CuSr2TeO6 (I4/mmm, tetragonal) was studied in ML-DFT-r2SCAN, where its phonon free energy F_ph(298 K) equals 25 meV/atom.
Within ML-r²SCAN+U, VFeO4 (C2/m, monoclinic) is found to have a phonon free energy F_ph(298 K) of 51 meV/atom.
Cs6O2ClBr (P4/mmm, tetragonal) was studied in ML-r²SCAN+rVV10, where its phonon free energy F_ph(298 K) equals -80 meV/atom.
ZnAl3Na11H22 (P1, triclinic) was studied in ML-DFT-r2SCAN, where its phonon free energy F_ph(298 K) equals 94 meV/atom.
Within ML-DFT-r2SCAN, Ag3PS4 (Pmn2_1, orthorhombic) is found to have a phonon free energy F_ph(298 K) of -28 meV/atom.
Within ML-DFT-r2SCAN, Ga2In6PtO8 (Fm-3m, cubic) is found to have a phonon free energy F_ph(298 K) of 17 meV/atom.
Sr3Sn2O4Cl2 (P1) was studied in ML-DFT-r2SCAN, where its phonon free energy F_ph(298 K) equals -8 meV/atom.
CsHgAlTe3 (C2/c) was studied in ML-r²SCAN+rVV10, where its phonon free energy F_ph(298 K) equals -73 meV/atom.
MgSb2Cl12 (C2) was studied in ML-r²SCAN+rVV10, where its phonon free energy F_ph(298 K) equals -22 meV/atom.
Within ML-DFT-r2SCAN, Sn3Zr5S (Cm, monoclinic) is found to have a phonon free energy F_ph(298 K) of -23 meV/atom.
Within ML-DFT-r2SCAN, MgCaP2O7 (P2_1/c, monoclinic) is found to have a phonon free energy F_ph(298 K) of 71 meV/atom.
Within ML-r²SCAN+U, PdCaNi2N8 (C2/m) is found to have a phonon free energy F_ph(298 K) of 56 meV/atom.
Within ML-DFT-r2SCAN, AgRhPdO6 (P4_2nm, tetragonal) is found to have a phonon free energy F_ph(298 K) of 43 meV/atom.
Within ML-DFT-r2SCAN, K5InO4 (Pnnm) is found to have a phonon free energy F_ph(298 K) of -11 meV/atom.
Cu2Fe6O17B4 (Cm, monoclinic) was studied in ML-DFT-r2SCAN, where its phonon free energy F_ph(298 K) equals 66 meV/atom.
Within ML-DFT-r2SCAN, KNaO (I4/mmm, tetragonal) is found to have a phonon free energy F_ph(298 K) of -6 meV/atom.
C4H10CaCl4F6N2 (C2/c) was studied in ML-r²SCAN+rVV10, where its phonon free energy F_ph(298 K) equals 146 meV/atom.
Ga5AuBa2 (Cmcm, orthorhombic) was studied in ML-DFT-r2SCAN, where its phonon free energy F_ph(298 K) equals -57 meV/atom.
Within ML-DFT-r2SCAN, Lu2Ba3O5Te (P4/mmm, tetragonal) is found to have a phonon free energy F_ph(298 K) of -11 meV/atom.
Ra2Ca10La3As11 (Ibam) was studied in ML-r²SCAN+rVV10, where its phonon free energy F_ph(298 K) equals -39 meV/atom.
Within ML-r²SCAN+rVV10, ScVPAuS2 (P21/m) is found to have a phonon free energy F_ph(298 K) of -4 meV/atom.
Within ML-r²SCAN+rVV10, Rb6In2H7C9S5N3 (P1) is found to have a phonon free energy F_ph(298 K) of 68 meV/atom.
orthorhombic RbClO4 was studied in ML-DFT-r2SCAN, where its phonon free energy F_ph(298 K) equals 33 meV/atom.
Sr3La2Ge3O12 (Ia-3d) was studied in ML-DFT-r2SCAN, where its phonon free energy F_ph(298 K) equals 28 meV/atom.